Crystal  Theory  Remark  Barrier height ΦBn [eV]
Ag(100)/Zn₃P₂(100) interface, coincidence cell 2  ML-r²SCAN+rVV10 with HSE06 band edges  this method failed a lab check  0.89
Fm-3m Yb(110) on Pm-3m BaSnO3(100)  ML-r²SCAN+rVV10 with HSE06 band edges  this method failed a lab check  -0.87
BaMoO₃(100)/TlI(001) interface  ML-r²SCAN+rVV10 with HSE06 band edges  this method failed a lab check  0.23
Sm(0001)/IrF₃(0001) interface  ML-r²SCAN+rVV10 with HSE06 band edges  this method failed a lab check; 4f levels left out  1.45
HfSi(210)/tetragonal BaTiO₃(100) interface  ML-r²SCAN+rVV10 with HSE06 band edges  this method failed a lab check  0.19
Mo₂C(101)/hexagonal GaN(112̄0) interface  ML-r²SCAN+rVV10 with HSE06 band edges  this method failed a lab check  0.98
Cu₂GeTe₃(010)/InSb(110) interface  ML-r²SCAN+rVV10 with HSE06 band edges  this method failed a lab check  -0.05
TaP(001)/YScO₃(001) interface  ML-r²SCAN+rVV10 with HSE06 band edges  this method failed a lab check  2.24
P6/mmm ZrB2(10-11) on P21/m TiS3(001)  ML-r²SCAN+rVV10 with HSE06 band edges  this method failed a lab check  0.20
Pd(100)/BaSnF₆(011̄2) interface  ML-r²SCAN+rVV10 with HSE06 band edges  this method failed a lab check  1.54
β-Co(110)/Ca₂Al₂O₅(010) interface  ML-r²SCAN+rVV10 with HSE06 band edges  this method failed a lab check  1.91
HoRh(100)/InGaAs₂(100) [zincblende (110)] interface  ML-r²SCAN+rVV10 with HSE06 band edges  this method failed a lab check; 4f levels left out  0.04
Fd-3m LaRu2(110) on Pm-3m K3OI(110)  ML-r²SCAN+rVV10 with HSE06 band edges  this method failed a lab check  0.10
cubic La(100)/SrN₂O₆(110) interface, coincidence cell 2  ML-r²SCAN+rVV10 with HSE06 band edges  this method failed a lab check  0.77
Pm-3m TbMg(100) on I-42m Cu2ZnGeS4(001)  ML-r²SCAN+rVV10 with HSE06 band edges  this method failed a lab check; 4f levels left out  0.93
Cmcm ScGe(001) on P42/nmc ZrO2(100), fit 2  ML-r²SCAN+rVV10 with HSE06 band edges  this method failed a lab check  1.30
PaN(111)/LaTaO₄(001) interface  ML-r²SCAN+rVV10 with HSE06 band edges  this method failed a lab check  0.68
I4/mcm CuAl2(110) on P41212 TeO2(101)  ML-r²SCAN+rVV10 with HSE06 band edges  this method failed a lab check  1.24
LaPd₃(111)/AlSb(111)B interface  ML-r²SCAN+rVV10 with HSE06 band edges  this method failed a lab check  1.08
In(101)/GaAsO₄(011̄2) interface  ML-r²SCAN+rVV10 with HSE06 band edges  this method failed a lab check  1.15
P6/mmm VB2(10-12) on P-3c1 Mg4Nb2O9(0001)  ML-r²SCAN+rVV10 with HSE06 band edges  this method failed a lab check  0.82
FePt(001)/MgF₂(110) interface  ML-r²SCAN+rVV10 with HSE06 band edges  this method failed a lab check  2.73
Co₂MnSn(111)/NdRhO₃(001) interface  ML-r²SCAN+rVV10 with HSE06 band edges  this method failed a lab check; 4f levels left out  1.00
YGa₂(101̄1)/Ba₂ZnN₂(001) interface  ML-r²SCAN+rVV10 with HSE06 band edges  this method failed a lab check  0.72
HfW₂(110)/CaCd₂As₂(0001) interface  ML-r²SCAN+rVV10 with HSE06 band edges  this method failed a lab check  0.30
ZrTe(112̄0)/SnTe(100) interface  ML-r²SCAN+rVV10 with HSE06 band edges  this method failed a lab check  0.25
Fe₃Si(110)/Zn₂SnO₄(010) [spinel (110)] interface  ML-r²SCAN+rVV10 with HSE06 band edges  this method failed a lab check  0.16
TiAl(101)/BaSnO₃(100) interface, coincidence cell 2  ML-r²SCAN+rVV10 with HSE06 band edges  this method failed a lab check  -0.76
Pd(100)/Mg₂PN₃(100) interface  ML-r²SCAN+rVV10 with HSE06 band edges  this method failed a lab check  3.61
Pmn21 WTe2(001) on I41/a CaWO4(112)  ML-r²SCAN+rVV10 with HSE06 band edges  this method failed a lab check  1.84
TmAu(100)/MgSe₂(100) interface  ML-r²SCAN+rVV10 with HSE06 band edges  this method failed a lab check; 4f levels left out  1.03
hexagonal YSi₂(112̄0)/Lu₂O₃(110) interface  ML-r²SCAN+rVV10 with HSE06 band edges  this method failed a lab check  1.58